Machine-learning estimates, not calculations

Q: What does estimated HSE06 give for Sr on Zr's site next to W on Zr's site in monoclinic ZrO2 (P21/c)?
A: The association energy (> 0 is attractive) for Sr(Zr)^{0} + W(Zr)^{2+} ⇌ (Sr(Zr)–W(Zr))^{2+} is 0.33 eV.

Task: estimate the ML-estimated HSE06 result for the Sr(Hf)–Al(Hf) pair in ordered Hf0.5Zr0.5O2 (Pc) (ordered alloy).
Answer: association energy (> 0 is attractive) for Al(Hf)^{-} + Sr(Hf)^{2-} ⇌ (Al(Hf)–Sr(Hf))^{3-} 0.09 eV

Task: estimate the surrogate HSE06 result for the Si(i)–N(Si) pair in Si.
Answer: association energy (> 0 is attractive) for N(Si)^{0} + Si(i)^{+} ⇌ (N(Si)–Si(i))^{+} 3.59 eV

Q: What does surrogate HSE06 give for the Zn(Al)–Si(Al) pair in AlN?
A: The association energy (> 0 is attractive) for Fermi level at the valence band maximum is 0.03 eV.

Q: What does estimated HSE06 give for the Ta(Mo)–Hf(Mo) pair in molybdenite (MoS2) (P63/mmc)?
A: The association energy (> 0 is attractive) for Fermi level at the conduction band minimum is -0.95 eV.

Q: What does ML-HSE06 give for the N(i)–Re(Zn) pair in InGaZnO4 (P2/m) (ordered alloy)?
A: The association energy (> 0 is attractive) for neutral defects is 1.97 eV.

Q: What does ML-estimated HSE06 give for the Sn(Al)–Sn(Al) pair in α-Al2O3 (R-3c)?
A: The association energy (> 0 is attractive) for neutral defects is 1.2 eV.

Task: estimate the surrogate HSE06 result for the Se(Si)–N(C) pair in 4H-SiC.
Answer: association energy (> 0 is attractive) for N(C)^{+} + Se(Si)^{0} + 2 e⁻ ⇌ (N(C)–Se(Si))^{-} 1.7 eV

Q: What does surrogate HSE06 give for Ge on Ga's site next to N on As's site in zinc-blende GaAs (F-43m)?
A: The association energy (> 0 is attractive) for Ge(Ga)^{+} + N(As)^{0} + 2 e⁻ ⇌ (Ge(Ga)–N(As))^{-} is 0.27 eV.

Q: What does ML-HSE06 give for the Cu(i)–Ta(Ca) pair in fluorite CaF2?
A: The association energy (> 0 is attractive) for Ta(Ca)^{0} + Cu(i)^{-} ⇌ (Ta(Ca)–Cu(i))^{-} is 1.37 eV.

Task: estimate the surrogate HSE06 result for the Fe(i)–Al(Hf) pair in monoclinic HfO2 (P21/c).
Answer: association energy (> 0 is attractive) for Al(Hf)^{-} + Fe(i)^{0} ⇌ (Al(Hf)–Fe(i))^{-} 0.66 eV

Q: What does ML-estimated HSE06 give for C on Mg's site next to Te on O's site in MgO (Fm-3m)?
A: The association energy (> 0 is attractive) for C(Mg)^{2+} + Te(O)^{0} ⇌ (C(Mg)–Te(O))^{2+} is 2.22 eV.